These notes report only estimates from a machine-learned model of what the named methods would give, not calculations or measurements. Some random noise has been added.

If you need the interfacial dopant segregation energy for the Zn_Si substitutional defect at the boundary between Si(001) and a film of amorphous Ga0.9Al0.1O1.5 (remark: an idealized interface; a learned potential made the glass), ML-predicted r2SCAN gives about 0.22 eV.
For Sr on the Ge sublattice and Pt at an interstitial site side by side in SiGe, ordered as zinc blende (the real alloy is random), we find the ML-predicted HSE06 defect binding energy (pair and separate parts all uncharged, positive means bound) to be 3.1 eV.
For reference, the ML-predicted r2SCAN+rVV10 relaxed interfacial work of separation for an overlayer of Sn(100) on rock salt-type NbC(001) with Al at a coverage of 2/3 ML at the buried interface (remark: this method has passed no lab check, and failed one on pairs that react) is 1.6 J/m².
In ML-predicted r2SCAN, the relaxed separation work (lower of the values for leaving the impurity on the film or on the substrate) associated with Au(111) on KCl(001) (rock salt structure) with Cl at an areal density of 6.9 nm^-2 where the two meet (remark: not checked against measurements) is 0.00 J/m2.
If ML-predicted HSE06 is used for a defect pair in Si with an interstitial Co atom next to the Li-on-Si substitution, the resulting binding energy (cost of moving the two defects far apart, all species neutral) is about 2.3 eV.
With ML-predicted r2SCAN, the dopant segregation energy for one Sb atom in place of a host Si atom at the buried interface of TiB2-covered Si(111) (remark: an idealized interface) is -0.94 eV.
With the ML-predicted r2SCAN+rVV10 functional, the relaxed adhesion energy (work per area to split the interface, minimized over which surface keeps the impurity) for the Co(0001)/rutile-type TiO2(100) interface with an amount of Si equivalent to 0.20 ML (remark: this method failed a lab check: a work of adhesion's change between two substrates) works out to 1.01 J/m².
ML-predicted HSE06 pairing energy (isolated neutral defects minus neutral pair, positive if bound) for the V_O defect paired with Be substituting for Si at nearest-neighbour distance in zircon, ZrSiO4: about 6.3 eV.
Question: For Y occupying one Al site with one Re atom in place of a host Al atom as its nearest neighbour in θ-Al2O3, what is the neutral complex binding energy in ML-predicted HSE06? Answer: 1.53 eV.
If ML-predicted r2SCAN+rVV10 is used for the W(110)/WC-ended ζ-Fe2N-type W2C(110) boundary decorated with Ti at a dose of 1.3e15 cm^-2 (remark: this method has passed no lab check, and failed one on pairs that react), the resulting interfacial work of separation (both surfaces relaxed, impurity retained by the one that binds it more strongly) is about 5.2 J/m².
The film-substrate work of separation (including relaxation, with the impurity remaining on the surface where it is more stable) that ML-predicted r2SCAN+rVV10 assigns to the Sn(100)/β-gallia-type Ga2O3(100) boundary decorated with 2.4 atoms of F per square nanometre (remark: this method failed a lab check: a work of adhesion's change between two substrates) is 0.52 J/m2.
Checked the ML-predicted r2SCAN relaxed interfacial work of separation for a layer of Ni(001) on a substrate of SrO-ended cubic perovskite-type SrTiO3(001) with F at 0.15 monolayer coverage sandwiched between them (remark: not checked against measurements) and got about 0.7 J/m².
The ML-predicted HSE06 result for the neutral-interstitial binding energy of the defect in Si (Fd-3m) made by adding an interstitial Fe atom to a vacant site bordered by three Mg in substitutional positions is 2.7 eV.
For In(101) on C-ended ζ-Fe2N-type W2C(110) with an amount of F equivalent to 1/4 ML trapped beneath the film (remark: this method has passed no lab check, and failed one on pairs that react), the relaxed film-substrate work of separation at the ML-predicted r2SCAN+rVV10 level of theory is 1.27 J/m2.
The pair binding strength (energy by which the neutral pair lies below its separate neutral constituents) obtained with ML-predicted HSE06 for substitutional Co on the Sn site and an interstitial Ta atom in adjacent positions in the SnO2 lattice is about 5.2 eV.
For interstitial Cu at the buried interface of amorphous Sc0.9Si0.1O1.55-covered Ge(001) (remark: an idealized interface; a learned potential made the glass), the segregation energy (energy change on moving the dopant from inside the semiconductor to its most stable interface site) expected from ML-predicted r2SCAN is about -1.2 eV.
In this work, the segregation energy (dopant energy at the best interface site minus that inside the semiconductor) for the amorphous Ho0.7Si0.3O1.41N0.16/Ge(001) heterointerface hosting an interstitial O atom (remark: an idealized interface; a learned potential made the glass) at the ML-predicted r2SCAN level is -0.8 eV.
Evaluating the interstitial-to-cluster binding energy for interstitial Al trapped by a vacancy decorated with one Sb on adjacent substitutional sites in silicon (remark: all defects neutral) with ML-predicted HSE06 gives 5.23 eV.
